Rough figures, taken from calculations and perturbed at random

α-Al2O3 in R-3c, interstitial O next to interstitial O | approximate HSE06 hybrid DFT | pairing energy for O_i^{×} + O_i^{×} -> (O_i–O_i)^{×} (energy cost of separating the pair): -0.03 eV
HfZrO4 in Pc, Al on Hf's site next to a vacancy of O, an ordered alloy | approximate HSE06 hybrid DFT | pairing energy for Fermi energy at mid-gap (energy cost of separating the pair): 1.66 eV
beta-Ga2O3 in C2/m, Be on Ga's site next to Mg on Ga's site | approximate HSE06 hybrid DFT | pairing energy for Be_Ga′ + Mg_Ga′ -> (Be_Ga–Mg_Ga)′′ (energy cost of separating the pair): -0.57 eV
h-BN in P63/mmc, Be on B's site next to interstitial H | approximate HSE06 hybrid DFT | pairing energy for neutral defects (energy cost of separating the pair): 4.26 eV
hexagonal GaN, F_i-C_N complex | approximate HSE06 hybrid DFT (remark: C_N–F_i can rearrange into a lower defect; F_i can rearrange into a lower defect) | pairing energy for neutral defects (energy cost of separating the pair): 2.15 eV
sinoite (N2OSi2), V_Si-O_N complex | approximate HSE06 hybrid DFT (remark: O_N–v_Si(-3) may not be converged; O_N–v_Si can rearrange into a lower defect; v_Si(-4) may not be converged; v_Si can rearrange into a lower defect) | pairing energy for O_N^{•} + V_Si′′′′ -> (O_N–V_Si)′′′ (energy cost of separating the pair): 5.69 eV
diamond cubic Si, Sb_Si-Ge_Si complex | approximate HSE06 hybrid DFT | pairing energy for Ge_Si^{×} + Sb_Si^{•} -> (Ge_Si–Sb_Si)^{•} (energy cost of separating the pair): -0.5 eV
HfO2 in Pca21, La on Hf's site next to N on O's site | approximate HSE06 hybrid DFT | pairing energy for neutral defects (energy cost of separating the pair): 1.79 eV